Fe2O [Pn-3m], Fe vacancy (Vac_Fe) diffusion, ion charge: 1, path: the easiest by ML-r2SCAN on a learned potential's paths -> migration energy 0.67 eV
Mg3Zn9N8 [R-3c], interstitial Zn diffusion, ion charge: 2, path: the easiest by ML-r2SCAN on a learned potential's paths -> migration energy 0.67 eV
Sr5VN5 [Pbcm], interstitial Sr diffusion, ion charge: 2, path: the easiest by ML-HSE06 on a learned potential's paths -> migration energy 0.32 eV
GaSbS [P213], interstitial S diffusion, path: the easiest by ML-r2SCAN on a learned potential's paths -> migration energy 0.62 eV
Mo2B [Cmcm], Mo vacancy (Vac_Mo) diffusion, path: the easiest by ML-r2SCAN on a learned potential's paths -> migration energy 2.26 eV
NbRu3 [Pm-3m], Ru vacancy (Vac_Ru) diffusion, path: the easiest by ML-r2SCAN on a learned potential's paths -> migration energy 1.36 eV
Ba3CaY4Ag4Te8S4 [Pc], Ag migration by the interstitial mechanism, charge: 1, path: the easiest by ML-HSE06 on a learned potential's paths -> migration energy 0.32 eV
Li4Y3ScS8 [R-3m], interstitial Li diffusion, ion charge: 1, path: the easiest by ML-HSE06 on a learned potential's paths -> migration energy 0.53 eV
V2ZnSnS4 [I-4], vanadium vacancy (Va_V) diffusion, path: the easiest by ML-r2SCAN+rVV10 on a learned potential's paths -> migration energy 1.42 eV
Zn8Se7S [F-43m], interstitial Zn diffusion, ion charge: 2, path: the easiest by ML-r2SCAN on a learned potential's paths -> migration energy 0.64 eV
MgAs2F12 [Cmc21], F vacancy (Vac_F) diffusion, ion charge: -1, path: the easiest by ML-HSE06 on a learned potential's paths -> migration energy 0.38 eV
Sc2Si2O7 [P21/c], Sc vacancy (Vac_Sc) diffusion, ion charge: 3, path: the easiest by ML-r2SCAN on a learned potential's paths -> migration energy 1.81 eV
Ba16Co8Bi8Se5O35 [P-1], Bi vacancy (Vac_Bi) diffusion, ion charge: 2, path: the easiest by ML-r2SCAN on a learned potential's paths -> migration energy 1.81 eV
YSeS [Immm], Y vacancy (Vac_Y) diffusion, path: the easiest by ML-r2SCAN+rVV10 on a learned potential's paths -> migration energy 1.41 eV
fcc Sn, Sn vacancy (Vac_Sn) diffusion, path: the easiest by ML-HSE06 on a learned potential's paths -> migration energy 0.17 eV
Er2LaO2 [Cm], O vacancy (Vac_O) diffusion, path: the easiest by ML-r2SCAN on a learned potential's paths -> migration energy 2.06 eV
grossite CaAl4O7, Ca vacancy (Vac_Ca) diffusion, ion charge: 2, path: the easiest by ML-r2SCAN on a learned potential's paths -> migration energy 3.15 eV
K6RaBr8 [Fm-3m], Br vacancy (Vac_Br) diffusion, ion charge: 1, path: the easiest by ML-HSE06 on a learned potential's paths -> migration energy 0.60 eV
Mg2Sn [Fm-3m], Sn migration by the interstitial mechanism, path: the easiest by ML-HSE06 on a learned potential's paths -> migration energy 1.11 eV
CaSe [F-43m], Se migration by the vacancy mechanism, path: the easiest by ML-r2SCAN+rVV10 on a learned potential's paths -> migration energy 0.84 eV
Cd2As2O7 [C2/c], Cd vacancy (Vac_Cd) diffusion, ion charge: 2, path: the easiest by ML-r2SCAN on a learned potential's paths -> migration energy 1.11 eV
PrCrTeS6 [P-31c], Pr vacancy (Vac_Pr) diffusion, ion charge: 3, path: the easiest by ML-r2SCAN+U on a learned potential's paths -> migration energy 2.28 eV
NH4MoO3(IO3) [Pna21], I vacancy (Vac_I) diffusion, ion charge: 2, path: the easiest by ML-r2SCAN+U on a learned potential's paths -> migration energy 1.45 eV
Zn3BeSe4 [I-42m], Se migration by the interstitial mechanism, path: the easiest by ML-r2SCAN on a learned potential's paths -> migration energy 0.23 eV